crystal, symmetry, system, method, energy required to interchange two atoms on nearby lattice sites [eV]
monoclinic Pd2Ba6S, "P21/c, No. 14", "single Pd ↔ Ba site swap, charge: 0", ML-r2SCAN meta-GGA, 2.90
monoclinic RhPTe, "P21/c, No. 14", "single P ↔ Rh site swap, charge: 0", ML-r2SCAN meta-GGA, 3.50
Al2SbP, I-42d, "P and Sb on each other's sites, charge: 0", ML-r²SCAN+rVV10, 0.01
monoclinic Ta3LaO9, "C2/m, No. 12", "single Ta ↔ La site swap, charge: 0", ML-r2SCAN meta-GGA, 4.90
triclinic SnAgF6, "P-1, No. 2", "single Sn ↔ Ag site swap, charge: 0", ML-r2SCAN meta-GGA, 1.97
TiFe4Ni8, Pmna, "Ni and Ti on each other's sites, charge: 0", ML-r2SCAN meta-GGA, 0.31
monoclinic Tl3CsBSe4, "C2/m, No. 12", "single Cs ↔ Tl site swap, charge: 0", ML-r2SCAN meta-GGA, 0.37
inverse perovskite Ba3GeO, "Pnma, No. 62", "single Ge ↔ Ba site swap, charge: 0", ML-r²SCAN+rVV10, 5.66